Machine-learning estimates, not calculations

{"compound": "rutile SnO2", "system": "Fe atom at an interstitial site carrying total charge 0", "method": "estimated HSE06", "rate-limiting migration barrier [eV]": 0.3}
{"compound": "fcc Ag", "system": "Cr_Ag–V_Ag pair", "method": "estimated r2SCAN", "migration barrier [eV]": 0.57}
{"compound": "zinc-blende AlAs", "system": "Si(i) in the +2 charge state", "method": "estimated r2SCAN", "activation energy for migration [eV]": 1.06}
{"compound": "InP", "space_group": "F-43m", "system": "interstitial S diffusion, zinc-blende, charge +1", "method": "ML-r2SCAN", "migration enthalpy [eV]": 1.09}